The following values are all machine-learning estimates of the named functional's results, rather than calculations or measurements. Some random noise has been added.

For nitrogen occupying one Se site as a nearest neighbour of tantalum occupying one W site in 1L WSe₂, estimated hybrid DFT (HSE06) gives the binding energy (energy released when two neutral defects form a neutral pair) as 1.5 eV.
We consider a defect pair in 1L MoSe₂ with arsenic at a site normally held by Se next to a single sulfur atom replacing Se, for which the estimated hybrid DFT (HSE06) defect-pair binding energy (all species neutral, positive for attraction) is 0.8 eV.
The estimated hybrid DFT (HSE06) pairing energy for neutral pair from neutral constituents (positive if bound) for As on O's site next to interstitial Mo in rhombohedral LaAlO3 (R-3c) is 4.8 eV.
Based on estimated hybrid DFT (HSE06), the binding energy of the complex (neutral defects, positive means attraction) for a selenium-site vacancy complexed with a carbon interstitial in 2H-WSe2 (P63/mmc) is estimated at 2.83 eV.
We consider a pair made of a Pt-for-Zn substitution and an interstitial Cl atom in cubic ZnTe, for which the estimated hybrid DFT (HSE06) binding energy (neutral defects, positive = bound) is 2.6 eV.
Density functional theory with estimated hybrid DFT (HSE06) puts the binding energy (positive if they attract) (between neutral defects) for C incorporated on the Ga sublattice paired with Br incorporated on the As sublattice in zinc blende gallium(III) arsenide at 1.2 eV.
When the Mg-vacancy pair (MgCd–VTe) in CdTe is treated with estimated hybrid DFT (HSE06), the binding energy of the complex for neutral defects (positive if bound) is about 0.1 eV.
Question: For the $\mathrm{Sr_{Hf}}$-$\mathrm{Nb_{i}}$ complex in m-hafnium oxide, what is the pair binding energy for neutral defects (energy released on pairing) in estimated hybrid DFT (HSE06)? Answer: 6.6 eV.
The estimated hybrid DFT (HSE06) prediction for the binding energy Eb for neutral pair from neutral constituents (positive = bound) of a complex of substitutional Fe on the Sc site and the W interstitial in C-type scandium sesquioxide is about 2.95 eV.
The association energy (neutral pair from neutral constituents, positive if bound) obtained with estimated hybrid DFT (HSE06) for a zinc–hydrogen defect pair (Zn(Hf)–H(O)) in hafnon (hafnium(IV) silicate) is about 2.37 eV.
